Estimates, from a fitted model

For each compound: ML-estimated lattice constant a [nm]; ML-estimated formation enthalpy [eV/atom]; ML-estimated Debye characteristic temperature [K]; ML-estimated total thermal conductivity [W/m·K]; ML-estimated melting point T_m [K]
Ho2O2(CS2) (P-3m1), 0.519, -2.50, 282, 2.47, 1600
Ge2Mn3P6O25 (P-31c), 0.83, -2.23, 519, 3.62, 1200
Sb8Se3 (R-3m), 0.426, -0.12, 197, 1.13, 840
BaSbS (P213), 0.86, -1.50, 201, 0.99, 1400
TbAgCdP2 (P-3m1), 0.419, -0.75, 268, 1.92, 1400
TaMgRu (F-43m), 0.617, -0.23, 308, 16.3, 1700
Ca2Si3Pd (P6/mmm), 0.83, -0.66, 387, 17.7, 1500
GdNiP (P63/mmc), 0.400, -1.25, 329, 12.2, 1800
SmO2 (I4/mmm), 0.424, -3.24, 411, 5.6, 2400
ZnPr2Se4 (Fd-3m), 1.18, -1.76, 224, 1.31, 1600
HYO2 (I41/amd), 0.475, -2.92, 470, 5.3, 1700
Eu2SiI2O3 (I4/m), 0.69, -2.77, 218, 1.91, 1400
Ti0.27Hf0.73Se2 (P-3m1), 0.377, -1.39, 199, 2.98, 1500
Dy0.12Ho0.88 (P63/mmc), 0.428, -0.08, 185, 8.8, 1600
GdAlAu (P-62m), 0.73, -0.78, 229, 11.4, 1600
LaRh2Cu2 (P4/nmm), 0.417, -0.37, 239, 30.3, 1400
Nb0.3384Ta0.7896Se2 (R3m), 0.364, -0.95, 210, 2.97, 1700
TbFe2P2 (I4/mmm), 0.379, -0.98, 411, 10.5, 1800
Rb4AuSbCl12 (Fm-3m), 1.04, -1.44, 139, 0.57, 640
BaMnAg2P2O8 (P-3), 0.564, -2.27, 326, 1.28, 1300
Ba0.25Sr0.75MnO3 (P63/mmc), 0.552, -2.58, 468, 2.47, 1800
MgSc2S3.99O0.01 (Fd-3m), 1.09, -2.04, 372, 4.47, 1900
Cr2HBr5 (I4/mcm), 0.70, -0.89, 153, 1.19, 660
CrNiPt2 (P4/mmm), 0.343, -0.20, 331, 29.8, 1700
BaCuOsF (P4/nmm), 0.438, -1.29, 202, 6.9, 1300
Ba0.1Sr1.9MnCu1.5Se2O2 (I4/mmm), 0.405, -1.85, 246, 1.63, 1500
Sr2CrVO6 (I4/m), 0.592, -2.90, 516, 3.39, 2200
H6Cd2O5 (P42/mnm), 0.546, -1.14, 325, 4.13, 720
Gd5Mg5Fe4Si6Ni12 (P4/mmm), 0.585, -0.50, 354, 13.9, 1400
Nb5PGe2 (I4/mcm), 0.75, -0.66, 409, 13.6, 2300
ErAgAs2 (P4/nmm), 0.397, -0.78, 251, 16.5, 1300
TaSnGe2 (Fm-3m), 0.542, -0.11, 254, 14.9, 1200